Within ML-r²SCAN+rVV10, Ge3Se2I2 in R-3m, #166 is found to have an estimated band gap of 0.86 eV.
Cu3Ge(100) [Pmmn] deposited on BaAgP(0001) [P63/mmc] was studied in ML-r²SCAN+rVV10 (remark: this method failed a lab check), where its work of separation equals 0.88 J/m².